Surrogate-model predictions for known or invented materials (not first-principles results).

According to ML-DFT-r2SCAN, a (001)-oriented MoW2NbB4 surface (Amm2) has a WF of 4.29 eV.

According to ML-DFT-r2SCAN, the (131) surface of Dy3NiPd (C2/m) has a WF of 3.25 eV.

According to ML-DFT-PBEsol, a (10-13)-oriented V6SiC4 surface (P6_3/mmc) has a WF of 4.13 eV.

According to ML-DFT-r2SCAN, a (010)-oriented SnTiSi surface (Cmcm) has a WF of 4.20 eV.

According to ML-DFT-r2SCAN, a (111)-oriented PdCa surface (Cmcm) has a WF of 3.26 eV.

According to ML-DFT-r2SCAN, a (11-23)-oriented Cs6Te surface (P-3m1) has a WF of 1.83 eV.

According to ML-r2SCAN+rVV10, a (111)-oriented Al2RhY3 surface (Pnma) has a WF of 3.15 eV.

At the ML-DFT-r2SCAN level, a (001)-oriented Ga2CuMnSr surface (I-4m2) shows a WF of 2.06 eV.

At the ML-DFT-r2SCAN level, a (010)-oriented GaKRh2 surface (Pnma) shows a WF of 2.79 eV.

According to ML-DFT-r2SCAN, the (111) surface of VNi14Si (Cm) has a WF of 4.70 eV.

At the ML-DFT-r2SCAN level, a (321)-oriented Au3W5 surface (I4/mcm) shows a WF of 4.68 eV.

According to ML-DFT-r2SCAN, a (001)-oriented W7NbTa24 surface (Fmmm) has a WF of 4.79 eV.